Surrogate-model predictions

formula, theory, remark, ideal work of separation [J m-2]
Fe4N(111) [Pm-3m] covered by NbIr3(111) [Pm-3m], ML-predicted r²SCAN+rVV10, -, 5.61
Pm-3n V3Sb(110) on Fm-3m Ir(110), ML-predicted r²SCAN+rVV10, -, 7.52
SrTiN2(001) [P4/nmm] covered by In(001) [I4/mmm], ML-predicted r²SCAN+rVV10, this method failed a lab check: work of separation, 0.71
RuAl(100) [Pm-3m] covered by YH2(110) [Fm-3m], ML-predicted r²SCAN+rVV10, -, 3.3
P21/m Ir4Si5(001) on C2/m AlNbO4(20-1), ML-predicted r²SCAN+rVV10, this method failed a lab check: work of separation, 0.82
CaPtO3(110) [Cmcm] covered by YAg(110) [Pm-3m], ML-predicted r²SCAN+rVV10, this method failed a lab check: work of separation, 5.06
AlN(11-20) [P6_3mc] covered by Hf2S(0001) [P6_3/mmc], ML-predicted r²SCAN+rVV10, this method failed a lab check: work of separation, 2.76
CdSe(100) [F-43m] covered by CrB4(100) [Pnnm], ML-predicted r²SCAN+rVV10, this method failed a lab check: work of separation, 2.24